Q: What does ML-r2SCAN+rVV10 give for Al13B13H26NClO10 (space group #5)?
A: The mh is 5.2 m_0.

Q: What does ML-r2SCAN meta-GGA give for amorphous Ta41Zr30Si29 (remark: a learned potential made the glass)?
A: The ΔE_form is -0.36 eV per atom.

Task: estimate the ML-r2SCAN meta-GGA result for the interface between Al3Cd and HfSiO4, interfacial oxygen 2 nm⁻² (remark: a learned potential made the glass).
Answer: W_sep (unrelaxed) 1.47 J/m2

Q: What does ML-r2SCAN+rVV10 give for K3Sr3Bi2P (space group #189)?
A: The estimated energy band gap is 1.00 eV.

Task: estimate the ML-HSE06 with spin–orbit coupling result for the interface of GaAs1−xSbx (x = 0.6875) with MgSe1−xTex (x = 0.1875) on a (110) InP substrate (remark: this method failed a lab check).
Answer: Ec(MgSe0.8125Te0.1875) - Ec(GaAs0.3125Sb0.6875) 0.37 eV

Task: estimate the ML-r2SCAN+rVV10 result for a neutral O vacancy (V_O) in Ge2SeO (space group #11) (O-rich).
Answer: E_form 3.61 eV

Q: What does ML-r2SCAN+rVV10 give for amorphous Ge87Mo10Pb3 oxide (remark: a learned potential made the glass)?
A: The density is 3.89 g/cm3.

Q: What does ML-r2SCAN+rVV10 give for a-BSiON (22.2 at.% B, 22.2 at.% Si, 11.7 at.% O and 44 at.% N) (remark: a learned potential made the glass)?
A: The density is 2.60 g/cm3.

Task: estimate the ML-r2SCAN meta-GGA result for amorphous silicon aluminum magnesium oxide (Al/(Si+Al+Mg) = 0.33, Mg/(Si+Al+Mg) = 0.18) (remark: a learned potential made the glass).
Answer: energy of formation per atom -2.98 eV per atom

Q: What does ML-r2SCAN+rVV10 with HSE06 band edges give for a P substitutional on S (P_S) in PbS (space group #225) (remark: further charges may be stable)?
A: The trap level Et − Ev (0/1−) is 0.00 eV.

Q: What does ML-r2SCAN+rVV10 with HSE06 band edges give for Sb2Se3 (101) on a MgTe (11-20) substrate, fit 3?
A: The Ev(Sb2Se3) - Ev(MgTe) is 0.00 eV.

Task: estimate the ML-r2SCAN meta-GGA result for a neutral O vacancy (V_O) in LiPb2MnO6 (space group #1) (O-rich).
Answer: E_form 1.27 eV

Task: estimate the ML-r2SCAN meta-GGA result for a dilute Al solute in W (space group Pm-3n).
Answer: solution energy referenced to the solute's elemental chemical potential 0.01 eV

Q: What does ML-HSE06 hybrid DFT give for CaBi3Ge3As5O24 (space group #143)?
A: The formation enthalpy is -1.48 eV per atom.

Q: What does ML-r2SCAN+rVV10 with HSE06 band edges give for BaF2 (111) on a Cs2S3 (010) substrate?
A: The Ev(BaF2) - Ev(Cs2S3) is -4.78 eV.

Task: estimate the ML-r2SCAN+rVV10 result for Ca3Se (space group #74).
Answer: formation enthalpy -1.01 eV per atom

Task: estimate the ML-r2SCAN meta-GGA result for TaNbV4Mo3Pd3 (space group #51).
Answer: formation enthalpy -0.19 eV per atom

Q: What does ML-r2SCAN+rVV10 with HSE06 band edges give for Pt (111) bonded to CaF2 (110)?
A: The n-type Schottky barrier is 5.62 eV.

Q: What does ML-r2SCAN with HSE06 band edges give for In2AsP (001) with a CaAl2 overlayer (remark: this method failed a lab check)?
A: The n-type Schottky barrier is -0.37 eV.

Task: estimate the ML-r2SCAN meta-GGA result for the interface between W3Re and ZrO2 (remark: a learned potential made the glass).
Answer: W_sep (unrelaxed) 3.20 J/m2

Task: estimate the ML-r2SCAN+rVV10 result for Y2ZnNiSe5 (space group #194).
Answer: bulk modulus B 64 GPa

Q: What does ML-r2SCAN+rVV10 give for HfN (100) deposited on Ti5Si3 (0001) (remark: this method failed a lab check)?
A: The W_sep is 2.85 J/m2.

Task: estimate the ML-r2SCAN meta-GGA result for the (001) surface of ZrCdSe3 (space group Pnma).
Answer: sulfur adsorption energy calculated with the r²SCAN functional 0.62 eV

Task: estimate the ML-HSE06 hybrid DFT result for the (101) surface of BaLaMgAsO6 (space group P42/mmc) (from the bulk band edges).
Answer: ionization energy 5.11 eV

Q: What does an ML model of a dielectric-dependent hybrid with spin–orbit coupling give for the interface of BaHfxTi1−xO3 (x = 0.75) with LaScxY1−xO3 (x = 0.25) on a (001) LaScO3 substrate (remark: this method failed a lab check)?
A: The Ev(BaHf0.75Ti0.25O3) - Ev(LaSc0.25Y0.75O3) is -0.14 eV.

Task: estimate the ML-r2SCAN and HSE06 result for Bi3GaO6 (space group #36).
Answer: high-frequency dielectric constant 5.28

Task: estimate the ML-r2SCAN meta-GGA result for NaSbF6 (space group R-3) (at 300 K).
Answer: κL (isotopically pure) 1.21 W/(m K)

Task: estimate the ML-r2SCAN meta-GGA result for a dilute Pt dopant in alpha-Al.
Answer: solution energy referenced to the solute's elemental chemical potential -2.11 eV

Q: What does ML-r2SCAN meta-GGA give for Ti15Ga17 (space group #112)?
A: The formation enthalpy is -0.49 eV per atom.

Task: estimate the ML-r2SCAN+rVV10 with HSE06 band edges result for Pb (001) bonded to WO3 (010).
Answer: n-type Schottky barrier 0.08 eV

Q: What does ML-r2SCAN+rVV10 give for Na3La3Sn3W3Se19 (space group #4) (remark: without LO-TO splitting)?
A: The highest Γ-point phonon frequency is 300 1/cm.

Task: estimate the ML-r2SCAN meta-GGA result for VSn (space group #12).
Answer: formation enthalpy -0.05 eV per atom